Approximate values from a learned model.

ML-DFT-r2SCAN run on K2BaCaNb2O8 [P-3m1], neutral K vacancy, K-rich finished: E_form = 5.11 eV
ML-r²SCAN+rVV10 run on Sr₂PaN₃ [C2/m, monoclinic], neutral V_N, N-rich finished: E_form = 3.76 eV
ML-r²SCAN+U run on FeGa₇(AlAs₄O₁₆)(AsO₄)₅ [C2, monoclinic], neutral V_O, O-rich finished: E_form = 2.56 eV
ML-DFT-r2SCAN run on La₆RhZn [I4/mmm, tetragonal], neutral V_Rh, Rh-rich finished: E_form = 2.07 eV
ML-DFT-r2SCAN run on selenium(IV) oxide [P2₁2₁2₁, orthorhombic], neutral V_O, O-rich finished: E_form = 1.85 eV
ML-DFT-r2SCAN run on Hf2SiC [P63/mmc], neutral C vacancy, C-rich finished: E_form = 3.25 eV
ML-DFT-r2SCAN run on ZnCu₃Te₄ [I4̄2m, tetragonal], neutral V_Te, Te-rich finished: E_form = 1.66 eV
ML-DFT-r2SCAN run on Ra₃As₆O₆N₈ [P3̄, trigonal], neutral V_Ra, Ra-rich finished: E_form = 8.89 eV
ML-DFT-HSE06 run on GaHfNbO₆ [Pna2₁, orthorhombic], neutral V_O, O-rich finished: E_form = 5.64 eV
ML-r²SCAN+rVV10 run on NaAsSe₃ [R3, rhombohedral], neutral V_Se, Se-rich finished: E_form = 0.61 eV
ML-r²SCAN+rVV10 run on Sr₅SnTe₆ [C2/m, monoclinic], neutral V_Te, Te-rich finished: E_form = 4.09 eV
ML-DFT-r2SCAN run on Y₄RhGa₃ [Pmm2, orthorhombic], neutral V_Ga, Ga-rich finished: E_form = 1.90 eV
ML-DFT-r2SCAN run on Nb₂GeSe₃ [Imm2, orthorhombic], neutral V_Se, Se-rich finished: E_form = 3.10 eV
ML-HSE06+D3 run on InSb₃S₆ [P2₁/m, monoclinic], neutral V_S, S-rich finished: E_form = 1.47 eV
ML-DFT-r2SCAN run on TaNiZn [Cmcm, orthorhombic], neutral V_Ni, Ni-rich finished: E_form = 2.03 eV
ML-DFT-r2SCAN run on KLa₄S₈ [R3̄m, rhombohedral], neutral V_S, S-rich finished: E_form = -0.27 eV